calcium cadmium sulfide CaCd4S5 (I-4, No. 82), (210) slab, from the bulk band edges / ML-r2SCAN+rVV10 / E_vac − E_VBM 6.22 eV
iron(III) fluoride (R-3c, No. 167), (10-14) slab, from the bulk band edges / ML-r²SCAN / E_vac − E_VBM 11.04 eV
indium aluminum phosphide In4AlP5 (I-4, No. 82), (110) slab, from the bulk band edges / ML-r²SCAN / E_vac − E_VBM 5.53 eV
aluminum tin oxide AlSnO4 (Cmmm, No. 65), (111) slab, from the bulk band edges / ML-HSE06 / E_vac − E_VBM 7.89 eV